ML estimates for known or invented materials (not simulated directly)

compound	space group	method	spin-orbit-corrected formation energy per atom [eV atom⁻¹]
Au4Cu2Mg2SrO	P4/mmm	ML-DFT-r2SCAN	-0.7